Estimated by a model fitted to DFT

- α-Al2O3, interstitial H next to interstitial Ni: estimated HSE06 (remark: shallow levels aren't counted) E_C − ε(+3/+2) 5.66 eV
- polar orthorhombic HfO2, interstitial Co paired with W at a site normally held by Hf at nearest-neighbour distance: ML-estimated HSE06 (remark: shallow levels aren't counted) transition level below conduction band (-5/-6) 0.09 eV